Machine-learning estimates, not calculations

## Er(10-10)/LaZn(111)
surrogate r2SCAN+rVV10 results
work of separation per unit area: 2.16 J/m^2

## PtCoO2(0001)/trigonal SiO2(10-10)
surrogate r2SCAN+rVV10 results
remark: this method failed a lab check: work of separation
work of separation per unit area: 3.88 J/m^2